{"formula": "amorphous Sr-Bi-Ge-Ga-O (cation ratio Sr:Bi:Ge:Ga = 42:24:18:16)", "xc": "ML-r²SCAN+rVV10", "remark": "a learned potential made the glass", "formation energy [eV/atom]": -2.24}